Neural-network predictions for possibly hypothetical materials

MnCo2Se4 [Fd-3m] by ML-r²SCAN → modulus of rigidity 40.3 GPa
MgPt4N3 [I4/mmm] by ML-r²SCAN → unscreened plasma frequency 4.34 eV